Neural-network predictions for real and hypothetical materials:

Formula & Space group & Case & Theory & Result \\
\hline
Zn₃CdIn₂Te₂Se₄ & Cm, #8 & - & ML-DFT-r2SCAN & largest longitudinal component of the piezoelectric stress tensor in any direction 0.12 C m⁻² \\
KVF₄ & P2/c, #13 & - & ML-r2SCAN+U and HSE06 & strongest infrared line wavenumber 544 cm⁻¹ \\
Sc5Ge3 & P63/mcm & neutral Sc vacancy, Sc-rich & ML-DFT-r2SCAN & net moment change 0.00 μ_B \\
Na₄MnFeI₈ & I4/mmm, #139 & - & ML-r2SCAN+U & zero-point vibrational energy 16.7 meV/atom \\
Ni₂GaO₂(BO₃) ludwigite & - & - & ML-r2SCAN+U & Young's modulus E 227 GPa \\
Mg₈Pd₂O & C2/m, #12 & - & ML-DFT-r2SCAN & total density of states (TDOS) at EF 0.300 per eV per atom \\
Ca2GePt3Mg4 & P-4m2 & - & ML-DFT-r2SCAN & imaginary part of the interband dielectric function at 5 eV 4.40 \\
Sr₈La₃NiGe₁₂ & I4mm, #107 & - & ML-DFT-r2SCAN & ρλ along the worst axis 213 ×10⁻¹⁶ Ω m² \\